A fitted model's guesses for materials that may not exist

ML-r²SCAN+rVV10 run on Ni(111) bonded to W-terminated W2B(001) (CuAl2 type) (remark: this method failed a lab check) finished: ideal work of separation = 5.55 J/m²
ML-r²SCAN+rVV10 run on CuAu(101) bonded to CoO-terminated PtCoO2(01−11) (delafossite type) (remark: this method failed a lab check) finished: ideal work of separation = 1.99 J/m²
ML-r²SCAN+rVV10 run on Mo(110) bonded to Ti-terminated CaTiO3(010) (orthorhombic perovskite type) (remark: this method failed a lab check) finished: ideal work of separation = 2.20 J/m²
ML-r²SCAN+rVV10 run on Rh(111) bonded to ZrO2(001) (baddeleyite structure) (remark: this method failed a lab check) finished: ideal work of separation = 1.62 J/m²
ML-r²SCAN+rVV10 run on In(101) bonded to MgSiN2(100) (β-NaFeO2 type) (remark: this method failed a lab check) finished: ideal work of separation = 1.34 J/m²
ML-r²SCAN+rVV10 run on Ag(001) on Li3PO4(110) (lithiophosphate structure) (remark: this method failed a lab check) finished: ideal work of separation = 0.44 J/m²
ML-r²SCAN+rVV10 run on Ag(111) bonded to Nb2C(01−11) (anti-CdI2 type) (remark: this method failed a lab check) finished: ideal work of separation = 2.43 J/m²
ML-r²SCAN+rVV10 run on Au(001) bonded to VC(110) (rock salt type) (remark: this method failed a lab check) finished: ideal work of separation = 2.74 J/m²
ML-r²SCAN+rVV10 run on Cu(001) bonded to LaInO3(100) (orthorhombic perovskite type) (remark: this method failed a lab check) finished: ideal work of separation = 1.49 J/m²
ML-r²SCAN+rVV10 run on CoAl(110) bonded to Li-terminated LiAlO2(101) (γ-LiAlO2 type) (remark: this method failed a lab check) finished: ideal work of separation = 0.74 J/m²
ML-r²SCAN+rVV10 run on Pt(111) bonded to RuB2(210) (ruthenium diboride type) (remark: this method failed a lab check) finished: ideal work of separation = 3.87 J/m²
ML-r²SCAN+rVV10 run on Cu(001) bonded to RhSi(001) (FeSi type) (remark: this method failed a lab check) finished: ideal work of separation = 2.98 J/m²
ML-r²SCAN+rVV10 run on K(110) on NaF(110) (rock salt structure) (remark: this method failed a lab check) finished: ideal work of separation = 0.32 J/m²
ML-r²SCAN+rVV10 run on Cu(111) bonded to MgSiN2(100) (β-NaFeO2 type) (remark: this method failed a lab check) finished: ideal work of separation = 1.88 J/m²
ML-r²SCAN+rVV10 run on CuZn(110) bonded to ZrC(001) (rock salt type) (remark: this method failed a lab check) finished: ideal work of separation = 2.18 J/m²
ML-r²SCAN+rVV10 run on Sb(0001) on RuO2(100) (rutile structure) (remark: this method failed a lab check) finished: ideal work of separation = 0.81 J/m²
ML-r²SCAN+rVV10 run on Ni(001) bonded to ZnTiO3(10−14) (ilmenite type) (remark: this method failed a lab check) finished: ideal work of separation = 1.70 J/m²
ML-r²SCAN+rVV10 run on Pd(111) on Co-ended CoSi(111) (FeSi structure) (remark: this method failed a lab check) finished: ideal work of separation = 3.85 J/m²
ML-r²SCAN+rVV10 run on Pd(111) on B-ended ScB2(0001) (aluminium diboride structure) (remark: this method failed a lab check) finished: ideal work of separation = 4.81 J/m²
ML-r²SCAN+rVV10 run on Pt(001) bonded to N-terminated MoN(11−20) (δ-MoN type) (remark: this method failed a lab check) finished: ideal work of separation = 2.26 J/m²
ML-r²SCAN+rVV10 run on Pt(111) bonded to GeO2(100) (rutile structure) (remark: this method failed a lab check) finished: ideal work of separation = 0.54 J/m²
ML-r²SCAN+rVV10 run on CoAl(110) bonded to Mo2N(001) (anti-anatase type) (remark: this method failed a lab check) finished: ideal work of separation = 3.44 J/m²
ML-r²SCAN+rVV10 run on CuAu(101) bonded to Ta2Si(112) (CuAl2 type) (remark: this method failed a lab check) finished: ideal work of separation = 3.28 J/m²
ML-r²SCAN+rVV10 run on Ce(001) bonded to Ti-terminated TiB2(0001) (aluminium diboride type) (remark: this method failed a lab check) finished: ideal work of separation = 3.23 J/m²